Throughout this document, values are a machine-learned model's estimates of what the named functional would produce, not calculations or measurements. Some random noise has been added.

According to ML-HSE06, the complex binding energy for neutral pair from neutral constituents (isolated defects minus complex) for the Si-Na pair (Si_Ge–Na_i) in diamond-cubic germanium (Fd-3m) equals 0.2 eV.
Property: trapping energy (energy released when the neutral cluster binds one more neutral interstitial); system: Li at an interstitial site bound to the N3V complex in Si (silicon); ML-HSE06 value: 2.1 eV.
As for a film of Pt (001) on PtCoO<sub>2</sub> (01-12) with F at a coverage of 1/4 ML at the interface (remark: this method has passed no lab check, and failed one on pairs that react), the relaxed adhesion energy (work per area to split the interface, minimized over which surface keeps the impurity) with ML-r2SCAN+rVV10 comes out at about 1.6 J/m^2.
In the case of the defect in α-germanium made by adding the Ti_i defect to a single B3V defect, the interstitial trapping energy (energy before capture minus energy after, neutral charge states throughout) from ML-HSE06 is 4.8 eV.
Evaluating the binding energy (positive if they attract) (between neutral defects) for the carbon–vacancy complex (C_Be–V_Be) in wurtzite beryllium oxide (P63mc) with ML-HSE06 gives 6.5 eV.
Our ML-r2SCAN+rVV10 estimate of the relaxed separation work (lower of the values for leaving the impurity on the film or on the substrate) for an interface holding 11.9 atoms of Cl per square nanometre between Nb (110) and LiF (110) (remark: this method failed a lab check: a work of adhesion's change between two substrates) is 0.4 J/m^2.
In the case of Cu_{Si}-Ba_{Ge} in zinc-blende SiGe (ordered alloy phase), the binding energy (positive if bound) for neutral pair from neutral constituents from ML-HSE06 is 2.11 eV.
Next is a Nb–Ag defect pair (Nb_Ti–Ag_Ti) in anatase (titanium dioxide), where ML-HSE06 puts the E_bind for neutral pair from neutral constituents (energy released on pairing) at 3.30 eV.
ML-HSE06 E_b (positive means attraction) for neutral defects for the Mn_Ge-Mo_i associate in diamond-cubic germanium (No. 227): 2.7 eV.
[ML-r2SCAN+rVV10] The work of adhesion (energy per area to part the interface into relaxed surfaces, leaving the impurity where the energy is lower) for the Rh (001)/quartz-structured SiO<sub>2</sub> (0001) junction incorporating 5.8 atoms of H per square nanometre (remark: this method failed a lab check: a work of adhesion's change between two substrates) is 0.52 J/m^2.
